Neural-network predictions for real and hypothetical materials (not first-principles results).

Fe15Co5Pd4Pt6Rh2 in P2221, no. 17 by ML-DFT-r2SCAN → solar absorptance α_s (opaque) 36.6 %
Y2RhCo16 in R3m, no. 160 by ML-DFT-r2SCAN → solar absorptance α_s (opaque) 35.6 %
La3Mg2 in P4/mbm by ML-DFT-r2SCAN → solar absorptance α_s (opaque) 32.4 %
Pu2Zn3In17Pd6 in P4/mmm by ML-DFT-r2SCAN → solar absorptance α_s (opaque) 30.0 %
YAg8 in I4/mmm, no. 139 by ML-DFT-r2SCAN → solar absorptance α_s (opaque) 24.2 %
CoIn7 in Fm-3m by ML-DFT-r2SCAN → solar absorptance α_s (opaque) 20.6 %
Dy2CuTi3 in P-6 by ML-DFT-r2SCAN → solar absorptance α_s (opaque) 40.7 %
Ba3Pt4Zn2Sb2 in P-3m1 by ML-DFT-r2SCAN → solar absorptance α_s (opaque) 50.3 %
ScTe5Ir2 in Immm, no. 71 by ML-DFT-r2SCAN → solar absorptance α_s (opaque) 53.8 %
NbCuAs2Pd9Ru in R3m, no. 160 by ML-DFT-r2SCAN → solar absorptance α_s (opaque) 37.3 %
Ti6Zr2N in Fm-3m, no. 225 by ML-DFT-r2SCAN → solar absorptance α_s (opaque) 40.7 %
SbIn2Se4 in Imma, no. 74 by ML-r²SCAN+rVV10 → solar absorptance α_s (opaque) 64.8 %
ScNb7Cr2C3S6 in P3m1, no. 156 by ML-DFT-r2SCAN → solar absorptance α_s (opaque) 48.1 %
NbNi5MoIr5 in Pmmm by ML-DFT-r2SCAN → solar absorptance α_s (opaque) 30.2 %
Sr3Mg4Pd4 in Immm by ML-DFT-r2SCAN → solar absorptance α_s (opaque) 34.1 %
ScIrZn2 in Cmcm, no. 63 by ML-DFT-r2SCAN → solar absorptance α_s (opaque) 39.5 %
La3Ag2PtGa3 in P-62m, no. 189 by ML-DFT-r2SCAN → solar absorptance α_s (opaque) 41.7 %
VCaSn2P2 in P4mm, no. 99 by ML-r²SCAN+rVV10 → solar absorptance α_s (opaque) 48.9 %
Mg2Zn3SnIrPb3 in P-6m2 by ML-DFT-r2SCAN → solar absorptance α_s (opaque) 34.5 %
TmCo2Si2 in I4/mmm, no. 139 by ML-DFT-r2SCAN → solar absorptance α_s (opaque) 44.9 %
Ba2RhPd3As4 in P-4m2, no. 115 by ML-DFT-r2SCAN → solar absorptance α_s (opaque) 44.8 %
Zr4ZnIn5Cu in Imm2, no. 44 by ML-DFT-r2SCAN → solar absorptance α_s (opaque) 47.1 %
MgNiSi8 in P-31c, no. 163 by ML-DFT-r2SCAN → solar absorptance α_s (opaque) 53.7 %
Ba2WP2 in C2/m, no. 12 by ML-r²SCAN+rVV10 → solar absorptance α_s (opaque) 64.6 %
La2CuAu6Sn in C2/m, no. 12 by ML-DFT-r2SCAN → solar absorptance α_s (opaque) 36.1 %
Mo6AgC in P4/nmm, no. 129 by ML-DFT-r2SCAN → solar absorptance α_s (opaque) 35.3 %
Nb3Ga2C in P4132, no. 213 by ML-DFT-r2SCAN → solar absorptance α_s (opaque) 44.1 %
La3InNi12 in P4/mmm, no. 123 by ML-DFT-r2SCAN → solar absorptance α_s (opaque) 41.1 %
Mg4ZnSn in C2/c, no. 15 by ML-DFT-r2SCAN → solar absorptance α_s (opaque) 25.6 %
Mg4ZnIr2 in R-3m, no. 166 by ML-DFT-r2SCAN → solar absorptance α_s (opaque) 37.0 %
Ba3Cu17Pd5Pt6 in Cm by ML-DFT-r2SCAN → solar absorptance α_s (opaque) 40.2 %
YScSi in P-62m, no. 189 by ML-DFT-r2SCAN → solar absorptance α_s (opaque) 54.6 %